F₆KZn (R-3, #148) | ML-r²SCAN | Debye temperature θD from the average phonon frequency 449 K
CdZnSi2P4 (I-4) | ML-r²SCAN | Debye temperature θD from the average phonon frequency 526 K
La(TeO3)Cl (Pnma) | ML-r²SCAN | Debye temperature θD from the average phonon frequency 517 K
KPSn (P6₃mc, #186) | ML-r²SCAN+rVV10 | Debye temperature θD from the average phonon frequency 302 K
CoHO₅PZn (Pca2₁, #29) | ML-r²SCAN+U | Debye temperature θD from the average phonon frequency 1131 K
TiLa4C4 (P41212) | ML-r²SCAN | Debye temperature θD from the average phonon frequency 473 K
AsLaO₄ (I4₁/amd, #141) | ML-r²SCAN | Debye temperature θD from the average phonon frequency 709 K
BiCuS₃Sr (P2₁/m, #11) | ML-r²SCAN | Debye temperature θD from the average phonon frequency 282 K
MnO₆Sb₂Sr₃ (I4/mmm, #139) | ML-r²SCAN+U | Debye temperature θD from the average phonon frequency 465 K
Sr3Al4Si3N10 (P21/m) | ML-r²SCAN | Debye temperature θD from the average phonon frequency 914 K
C₁₈H₁₆MnN₅O₄ (P-1, #2) | ML-r²SCAN+rVV10 | Debye temperature θD from the average phonon frequency 2138 K
Cd₃Hg₃S₆Y₂ (R3, #146) | ML-r²SCAN | Debye temperature θD from the average phonon frequency 276 K
Br₄Na₂Zn (Pnma, #62) | ML-r²SCAN | Debye temperature θD from the average phonon frequency 220 K
AlInO₅Si (Pnma, #62) | ML-r²SCAN | Debye temperature θD from the average phonon frequency 901 K
Ba₃Lu₂O₅Te (P4/mmm, #123) | ML-r²SCAN | Debye temperature θD from the average phonon frequency 424 K
Ca₃O₄Ra₃Si₃Te₈ (Pnma, #62) | ML-r²SCAN | Debye temperature θD from the average phonon frequency 382 K
Ba₂F₂IrSe₃ (R3, #146) | ML-r²SCAN | Debye temperature θD from the average phonon frequency 282 K
Be₃Na₃P₇Sr₆ (P2₁, #4) | ML-r²SCAN | Debye temperature θD from the average phonon frequency 405 K
Be2ZnB4H18N2 (P-1) | ML-r²SCAN | Debye temperature θD from the average phonon frequency 2153 K
NiS₃SnTi (P2₁/m, #11) | ML-r²SCAN+rVV10 | Debye temperature θD from the average phonon frequency 393 K
Nb₃Te₂ (Aem2, #39) | ML-r²SCAN | Debye temperature θD from the average phonon frequency 303 K
CsF₂Na (C2/c, #15) | ML-r²SCAN | Debye temperature θD from the average phonon frequency 321 K
BeLaN₃Th (P2₁/m, #11) | ML-r²SCAN | Debye temperature θD from the average phonon frequency 665 K
MgSe₂ (Pnnm, #58) | ML-r²SCAN | Debye temperature θD from the average phonon frequency 318 K